Machine-learning estimates, not calculations

We ran ML-predicted DFT-HSE06 on vanadium at an interstitial site next to Hf-site Y in monoclinic HfO2 and found that its binding energy of the complex (energy released on pairing) for Fermi level at the host's own trapped hole's level is 0.41 eV.
We ran estimated HSE06 on a complex of a single Zn atom replacing Al and Be occupying one Al site at nearest-neighbour separation in alpha-Al2O3 in R-3c and found that its complex binding energy for total charge +2 is 0.13 eV.